Calculated results with some random noise added

approximate DFT-HSE06 run on monoclinic HfO2 (space group P21/c), Mg on Hf's site next to Nb on Hf's site finished: binding energy of the complex (Mg_{Hf}′′ + Nb_{Hf}• ⇌ (Mg_{Hf}–Nb_{Hf})′, isolated defects minus complex) = 0.81 eV